Estimates, from a fitted model

Columns: ML-estimated electrical resistivity [μΩ cm]; ML-estimated volume per atom [Å³]; ML-estimated polycrystalline bulk modulus [gigapascals]
Sn₂Cd₂BaLi₂ 90 25.6 35.6
Co₃Pr₂Ge₂ [Pmma] 110 18.38 97
AlNi2B2 [Cmmm] 28 9.24 191
SiNiAs 65 14.49 125
Ga₈Rh₂Se 140 17.71 92
AgAl₃Ca 18 20.1 70
NaCu4S3 110 16.44 58
SmSn4As12 160 23.4 54
Sc₁₅Ge₄ 140 22.1 71
TbAsPt 120 20.1 117
Cu₆InZn₃ 9 13.43 113
Nd5Sb3 180 29.8 62
Sn₁₂Ba 55 28.5 44.3
Re0.4W0.6B2 [P63/mmc] 27 9.02 351
Ti₁.₀₇₅₅Al₁.₈₉₅₇Ge₀.₀₂₃Ga₀.₀₀₅₈ 33 16.03 108
Na1.35K0.45Ta6Se6 180 21.9 48.5
CoAlLu 69 17.22 99
EuSiPd [Pnma] 110 21.3 75
Cu₂NdSi₂ 17 16.34 109
Fe₂Yb₂Si 180 18.50 84
Ag₉Be₃Eu₂As₇ [P6̄] 130 18.54 75
Ir₂AlNb 54 14.92 260
Ti2Sb2P 100 19.41 98